Machine-learning estimates, not calculations

m-HfO2, nearest-neighbour pair of the Nb-on-Hf substitution and an interstitial Li atom
functional: ML-estimated HSE06
binding energy (positive if they attract) (Nb_Hf(+1) + Li_i(+1) → Nb_Hf–Li_i(+2)): -0.09 eV

diamond-cubic Ge, first-neighbour pair formed by one P atom in place of a host Ge atom and Ba at a site normally held by Ge
functional: ML-HSE06
binding energy associated with Ba_Ge(0) + P_Ge(+1) → Ba_Ge–P_Ge(+1): 1.05 eV